Properties predicted by machine learning for known or invented materials:

AlY/amorphous Al2O3 interface | ML-DFT (r2SCAN) (remark: a learned potential made the glass) | work of adhesion Wad for rigid separation: 2.65 J m⁻²
melt-quenched amorphous tungsten-silver-tellurium (54 at.% W, 5 at.% Ag and 41 at.% Te) | ML-r2SCAN with HSE06's shift (remark: a learned potential made the glass; this method failed a lab check) | estimated Eg (Tauc): 1.70 eV
amorphous Sn51S49 oxide | ML-r2SCAN+rVV10 (remark: a learned potential made the glass) | elastic modulus (E): 62 GPa
Sc3MoC3 (Cmcm) | ML-DFT (r2SCAN) | plasma frequency: 2.35 eV
melt-quenched amorphous Si27.8Sr5.1Y3.2O60.7N3.2 | ML-DFT (r2SCAN) (remark: a learned potential made the glass) | energy of formation (E_form): -2.94 eV/atom
Ni4Bi3Te5 (R3) | ML-DFT (r2SCAN) | modulus of rigidity (G): 39.3 GPa
K(110) on B-ended MoB2(0001) (rhombohedral MoB2 structure) | ML-r2SCAN+rVV10 (remark: this method failed a lab check) | ideal work of separation: 1.66 J m⁻²
Y0.5Bi0.5Al0.5Lu0.5O3/KTaO3 heterojunction, strained to SrTiO3 (001) | an ML model of a dielectric-dependent hybrid + spin-orbit coupling (remark: this method failed a lab check) | valence band offset (first layer relative to the second layer): 1.31 eV
tetragonal MgSnN2 (magnesium tin nitride) (I-42d) | ML-DFT (r2SCAN) | modulus of rigidity (G): 66 GPa
crystalline Ru on amorphous SiO2 | ML-DFT (r2SCAN) (remark: a learned potential made the glass) | work of adhesion Wad for rigid separation: 0.71 J m⁻²
monoclinic CrI2 (chromium(II) iodide) (C2/m) | ML-r2SCAN+U+rVV10 and HSE06 | optical permittivity ε_opt: 4.61
orthorhombic SrV2O6 (strontium metavanadate) (Pbcn) | ML-DFT (r2SCAN) | K0: 103 GPa
InPdSe3 (2L) | ML-r2SCAN+rVV10 (remark: this method failed a lab check) | W_sep: 0.409 J m⁻²
crystalline BaZr/amorphous ZrO2 interface | ML-DFT (r2SCAN) (remark: a learned potential made the glass) | work of adhesion Wad for rigid separation: 3.25 J m⁻²
orthorhombic SrCu2MnS4 (I222) | ML-DFT (r2SCAN) | K0: 50.7 GPa
tetragonal Ca2SnO4 (calcium orthostannate) (P4_2/ncm) | ML-DFT (r2SCAN) | ΔEf: -2.69 eV/atom